Estimates for ideal, clean interfaces

[ML-estimated r2SCAN+rVV10] Cmcm CrB(010) on P21/m Ir4Si5(001): work of separation = 4.66 J/m²
[ML-estimated r2SCAN+rVV10] P63/mmc NiSb(10-11) on Fm-3m KF(100) (remark: this method failed a lab check: work of separation): work of separation = 0.56 J/m²
[ML-estimated r2SCAN+rVV10] P6_3/mmc InSe(0001)/Fd-3m Ge(110): work of separation = 0.23 J/m²
[ML-estimated r2SCAN+rVV10] Fd-3m LuIr2(100)/P4/nmm LaSF(001) (remark: this method failed a lab check: work of separation): work of separation = 1.64 J/m²
[ML-estimated r2SCAN+rVV10] P4/mmm TaRu(101)/F-43m BeTe(110) (remark: this method failed a lab check: work of separation): work of separation = 1.74 J/m²
[ML-estimated r2SCAN+rVV10] P-3m1 TiTe2(0001) on Cmcm ZrGe2(010): work of separation = 1.18 J/m²
[ML-estimated r2SCAN+rVV10] Fm-3m Co(100)/I4/mmm Ba2PbO4(112) (remark: this method failed a lab check: work of separation): work of separation = 2.14 J/m²
[ML-estimated r2SCAN+rVV10] Cmmm BiTi8O7(010) on Fm-3m BaO(100) (remark: this method failed a lab check: work of separation): work of separation = 1.04 J/m²
[ML-estimated r2SCAN+rVV10] P3_121 Te(10-10)/I4_1/amd LuPO4(100): work of separation = 0.33 J/m²
[ML-estimated r2SCAN+rVV10] F-43m SiC(110)/Pnma GdAlO3(100): work of separation = 3.15 J/m²
[ML-estimated r2SCAN+rVV10] P63/mmc CuS(0001) on P63/mmc Nb2GaC(0001): work of separation = 4.1 J/m²
[ML-estimated r2SCAN+rVV10] Fd-3m TiW(111) [bcc (111)] on P42/mnm MgH2(101) (remark: this method failed a lab check: work of separation): work of separation = 2.21 J/m²
[ML-estimated r2SCAN+rVV10] P6/mmm TiB2(0001)/R-3m La2GeI2(0001) (remark: this method failed a lab check: work of separation): work of separation = 0.92 J/m²
[ML-estimated r2SCAN+rVV10] R-3c CaCO3(10-14)/Fm-3m Mg2Sn(111): work of separation = 0.93 J/m²
[ML-estimated r2SCAN+rVV10] I4_1/amd YSi2(001)/P-6m2 MoP(10-11): work of separation = 2.86 J/m²
[ML-estimated r2SCAN+rVV10] P6_3/mcm Sc5Si3(0001)/P6_3/mmc BaAgP(0001) (remark: this method failed a lab check: work of separation): work of separation = 1.69 J/m²
[ML-estimated r2SCAN+rVV10] I4/mmm Ba2ZrO4(001)/Fm-3m BaS(100): work of separation = 0.41 J/m²
[ML-estimated r2SCAN+rVV10] C2/m NbTe2(20-1)/R-3 ZnPdF6(01-12) (remark: this method failed a lab check: work of separation): work of separation = 0.53 J/m²
[ML-estimated r2SCAN+rVV10] P4_32_12 Cu2S(100)/Fd-3m Ge(110): work of separation = 0.91 J/m²
[ML-estimated r2SCAN+rVV10] P6/mmm VB2(10-11)/Pnnm InS(100) (remark: this method failed a lab check: work of separation): work of separation = 0.98 J/m²
[ML-estimated r2SCAN+rVV10] Pnma SrRuO3(010)/Fd-3m La2Sn2O7(100) (remark: this method failed a lab check: work of separation): work of separation = 1.96 J/m²
[ML-estimated r2SCAN+rVV10] interface between Cu3Au(111) and MgB-terminated MgB2(10−14) (remark: this method has passed no lab check, and failed one on pairs that react): work of separation = 2.52 J/m²
[ML-estimated r2SCAN+rVV10] Im-3m Fe(100)/P4_2/mnm MoO2(100): work of separation = 2.08 J/m²
[ML-estimated r2SCAN+rVV10] Pm-3m PrHg(111)/Fm-3m Al(110): work of separation = 2.06 J/m²